Compound, Space group, Case, Functional, Remark, Result
orthorhombic YSc₃As₄, No. 65, -, ML-r²SCAN, -, predicted band-gap energy 0.00 eV
tetragonal TaIr₂B₂, No. 139, -, ML-r²SCAN, -, plasma energy ħω_p 6.01 eV
a-Zr₀.₅₉La₀.₄₁O₁.₇₉, -, -, ML-r²SCAN, a learned potential made the glass, ε(0) 24.6
a-SiO₂/a-HfO₂ heterostructure with a ternary oxide interlayer of 50 cation% Be and 50 cation% Mg, -, -, ML-r²SCAN, a learned potential made the glass; this method failed a lab check; the HfO2 is largely crystalline, Vth change -0.148 V
Zn0.875Cd0.125S0.625Te0.375/AlAs0.25P0.75 on GaAs(110), -, -, ML-HSE06 + SOC, this method failed a lab check, Ev(first layer) - Ev(second layer) 0.17 eV
monoclinic ZnSeO₄·H₂O, No. 15, temperature: 300, ML-r²SCAN, -, "isotopically pure average lattice thermal conductivity at room temperature (r2SCAN, BTE) 2.17 W/(m·K)"
rhombohedral YFe₃IrAs₁₂, No. 148, for T = 300 K, ML-r²SCAN, -, lattice thermal conductivity κl in the absence of isotopic disorder 1.68 W/(m·K)
monoclinic C₂H₇FeO₈Sb, No. 14, -, ML-r2SCAN+U+rVV10, -, predicted band-gap energy 2.69 eV
Ti, Im-3m, dilute P solute, ML-r²SCAN, -, solution energy E_sol (elemental solute reference) -2.01 eV
a-SiO₂/a-HfO₂ heterostructure with a ternary oxide interlayer of 75 cation% Fe and 25 cation% Ti, -, -, ML-r²SCAN, a learned potential made the glass; this method failed a lab check; the HfO2 is largely crystalline, Vth change -0.163 V
tetragonal U₅Si₃, No. 140, (001) facet, ML-r²SCAN, -, E_vac − EF 3.50 eV
a-Si₀.₄₄Ti₀.₄₁Sc₀.₁₅O₁.₉₃, -, -, ML-r²SCAN, a learned potential made the glass, predicted gap with tail states 3.15 eV
hexagonal HfTa₂B₆, No. 191, -, ML-r²SCAN, -, plasma energy ħω_p 7.85 eV
rhombohedral Bi₃SbTe₆, No. 160, "(20-25) facet, from the bulk band edges", ML-HSE, -, IP 4.93 eV
trigonal BaB₃N₃F₂, No. 150, -, ML-r2SCAN+rVV10, -, average electron effective mass 0.72 mₑ
a-Hf₀.₄₆Si₀.₃Al₀.₂₄O₁.₈₈, -, -, ML-r2SCAN+rVV10, a learned potential made the glass, E 116 GPa
orthorhombic LaYTi₂O₆, No. 26, -, ML-r2SCAN+U, -, average electron effective mass 2.65 mₑ
tetragonal AgGa₂AsSe₂, No. 119, "Sr-on-Ag substitution (Sr_Ag), under the most favorable growth conditions for the defect", ML-r2SCAN+rVV10 with HSE06 band edges, further charges may be stable, formation energy with the Fermi level at midgap 1.49 eV
tetragonal BaMoO₄, No. 88, P-on-O substitution (P_O), ML-r2SCAN with HSE06 band edges, further charges may be stable, (0/-) acceptor level above the valence band 3.67 eV
Sn₀.₀₃₁₂₅Ge₀.₉₆₈₇₅–Ge heterointerface grown on Ge(110), -, -, ML-HSE06 + SOC, this method failed a lab check, Ec(second layer) - Ec(first layer) 0.05 eV
"crystalline CuRh/a-ZrO₂ gate stack, with 4.5 interfacial O atoms per nm²", -, -, ML-r²SCAN, a learned potential made the glass; this method failed a lab check, effective metal work function 5.44 eV
hexagonal V₂AlC(0001)/rhombohedral ZnGeO₃(0001) interface, -, -, ML-r2SCAN+rVV10 with HSE06 band edges, this method failed a lab check, electron barrier height -0.02 eV
orthorhombic CCoNb, No. 62, -, ML-r²SCAN, -, room-temperature resistivity 44.8 μΩ cm
tetragonal Ga₂Ge₂Te, No. 141, (105) facet, ML-RPBE, -, ΔE_N (RPBE) 0.94 eV